Sb5Co4Pt (space group P4/mmm) was studied in ML-r2SCAN, where its bulk modulus equals 122 GPa.